These calculated values have been blurred a little, so none is exact

* polar orthorhombic HfO$_{2}$ (space group Pca2$_{1}$), interstitial helium (He$_\text{i}$) diffusion, neutral: approximate HSE06 migration barrier (along [0 0 1]) 1.27 eV
* SiC (space group F-43m), vanadium migration by the interstitial mechanism, 3C, charge +2, unpaired electrons: 3: approximate HSE06 (remark: If the spin changes on the way, to 1 unpaired electrons, the barrier in r2SCAN could be as low as 2.49 eV; If the spin changes on the way, to 1 unpaired electrons, the barrier in HSE06 could be as low as 2.58 eV) migration barrier (in all three dimensions) 2.51 eV
* BeO (space group P63mc), Ca migration by the vacancy mechanism, wurtzite, on Be's site, paired with a vacancy of Be, charge -2: approximate r2SCAN migration barrier (within the (0 0 1) plane) 2.48 eV
* α-quartz GeO$_{2}$ (space group P3$_{1}$21), migration of the Cl$_\text{O}$–v$_\text{O}$ pair, +1 charge state: approximate HSE06 migration barrier (along [0 0 1]) 4.22 eV
* garnet Y$_{3}$Al$_{5}$O$_{12}$ (space group Ia$\bar{3}$d), interstitial helium (He$_\text{i}$) diffusion, neutral: approximate r2SCAN migration barrier (along [1 -1 1]) 1.51 eV
* θ-Al$_{2}$O$_{3}$ (space group C2/m), interstitial sulfur (S$_\text{i}$) diffusion, -2 charge state: approximate r2SCAN migration barrier (along [0 1 0]) 1.82 eV
* hexagonal La$_{2}$O$_{3}$ (space group P$\bar{3}$m1), interstitial copper (Cu$_\text{i}$) diffusion, +1 charge state: approximate r2SCAN migration barrier (within the (0 0 1) plane) 0.18 eV
* Ir, migration of the Mg$_\text{Ir}$–v$_\text{Ir}$ pair: approximate r2SCAN migration barrier (in all three dimensions) 2.81 eV
* CdTe, interstitial oxygen (O$_\text{i}$) diffusion, neutral: approximate r2SCAN migration barrier (in all three dimensions) 0.65 eV
* CaF2 (space group Fm-3m), Zn migration by the interstitial mechanism, fluorite-type, charge +2: approximate r2SCAN migration barrier (in all three dimensions) 1.97 eV
* zinc blende ZnS (space group F$\bar{4}$3m), interstitial hafnium (Hf$_\text{i}$) diffusion, +4 charge state: approximate r2SCAN (remark: In r2SCAN a form with the displaced host atom further from the guest, or the host further rearranged, lies up to 0.3 eV below the lowest compact form) migration barrier (in all three dimensions) 0.16 eV
* GaN, interstitial phosphorus (P$_\text{i}$) diffusion, -1 charge state: approximate r2SCAN (remark: In r2SCAN a form with the displaced host atom further from the guest, or the host further rearranged, lies up to 0.5 eV below the lowest compact form) migration barrier (within the (0 0 1) plane) 1.59 eV
* zinc blende BN (space group F$\bar{4}$3m), migration of the Mg$_\text{B}$–v$_\text{B}$ pair, -4 charge state: approximate r2SCAN (remark: The guest and the vacancy have formal charges of one sign, so they may repel, and be kept together only by the definition) migration barrier (in all three dimensions) 3.53 eV
* C (space group Fd-3m), La migration by the interstitial mechanism, diamond-cubic, charge +3: approximate r2SCAN (remark: In r2SCAN, with 2 unpaired electrons, a form that isn't compact lies up to 1.6 eV below the one that the barrier counts from) migration barrier (in all three dimensions) 2.63 eV
* GaAs (space group F-43m), Mn migration by the interstitial mechanism, zinc-blende, charge +2, unpaired electrons: 5: approximate r2SCAN migration barrier (in all three dimensions) 0.74 eV
* Ge, interstitial vanadium diffusion, +1 charge state, unpaired electrons: 4: approximate HSE06 migration barrier (in all three dimensions) 1.08 eV